Neural-network predictions for materials that may not exist (not first-principles results):

ML-r²SCAN run on Mn3TeMo3O10 [Fd-3m, No. 227] finished: static permittivity = 15.8
ML-r²SCAN run on ordered Hf0.75Zr0.25O2 [Cmmm, No. 65], V_O^0, oxygen-rich environment finished: defect formation energy = 6.98 eV
ML-r2SCAN+rVV10 run on hexagonal YGa2(10-11)/chalcopyrite AgGaTe2(110) interface (remark: this method failed a lab check) finished: work of separation = 1.16 J/m²
ML-r2SCAN+rVV10 run on melt-quenched amorphous Co3Ca (density 2.535 g/cm³) (remark: a learned potential made the glass) finished: Young's modulus = 87 GPa
ML-r2SCAN+rVV10 with HSE06 band edges run on tetragonal NbTe4(100) deposited on cubic ScPdSb(100) (remark: this method failed a lab check) finished: electron barrier = 0.53 eV
ML-PBEsol run on Ta7C6Bi2 [P-3m1, No. 164] finished: phonon-limited resistivity at 300 K = 25.9 μΩ cm
ML-HSE06 + spin-orbit coupling run on AlAs/In0.0625Al0.9375As on GaAs(001) (remark: this method failed a lab check) finished: hole barrier from the first layer into the second = -0.07 eV
an ML model of a learned potential run on glassy Y-Al-Ta-Si-O (cation ratio Y:Al:Ta:Si = 44:33:16:7) finished: density = 5.01 g/cm³
ML-r2SCAN+D3 run on amorphous Si13Se87 (remark: a learned potential made the glass) finished: formation energy = -0.09 eV/atom
ML-r²SCAN run on Cu7SnS(101) [I-4m2, No. 119] finished: surface energy = 0.89 J/m2
ML-r2SCAN with hybrid band edges run on amorphous B2Zn2O5 on 4H-SiC (remark: a learned potential made the glass; this method failed a lab check) finished: electron barrier = 0.29 eV
ML-HSE06 + spin-orbit coupling run on junction between In0.125Al0.8125Ga0.0625N and GaN, strained to AlN (0001) (remark: this method failed a lab check) finished: electron barrier from the first layer into the second = -0.50 eV
ML-r2SCAN with HSE06 band edges run on AlGaN2(10-10) with a Mo overlayer (remark: this method failed a lab check) finished: electron barrier = 1.79 eV
ML-r2SCAN+rVV10 run on K2GeTe4(100) [Pnma, No. 62] finished: ionization energy = 4.58 eV
ML-r²SCAN run on IrGe(10-10) [P63/mmc, No. 194] finished: adsorption energy of S by r2SCAN = -0.70 eV
ML-r2SCAN with HSE06 band edges run on β-Ga2O3(010) with a BeCu overlayer (remark: this method failed a lab check) finished: electron barrier = 0.19 eV
ML-r2SCAN+rVV10 run on RbAg11TaAs3S16 [P21, No. 4] finished: bulk modulus = 37.6 GPa
ML-r2SCAN+rVV10 on a learned potential's paths run on Ni15Al4As [P4/mmm], Al migration by the interstitial mechanism, path: the easiest finished: migration barrier = 1.10 eV
ML-r²SCAN run on Ti3PtO8 [Immm, No. 71], V_Pt^0, platinum-rich environment finished: defect formation energy = 5.34 eV
an ML model of a dielectric-dependent hybrid + spin-orbit coupling run on junction between β-Al0.75In0.25GaO3 and β-Al1.5In0.5O3, strained to β-Ga2O3 (001) (remark: this method failed a lab check) finished: electron barrier from the first layer into the second = 0.37 eV
ML-r²SCAN run on LiCaYMoO6(010) [Pc, No. 7] finished: surface energy = 0.90 J/m2
ML-r²SCAN run on K2ZnO2 [C2/m], (10-1) surface finished: ionization energy = 3.06 eV
ML-r2SCAN+rVV10 run on BeZn7Hg3Se11 [Pm] finished: static permittivity = 12.2
ML-DD-RSH-CAM run on MgMoO4 [C2/m, No. 12], Nb_Mo (remark: further charges may be stable) finished: transition level above valence band (0/-1) = 3.15 eV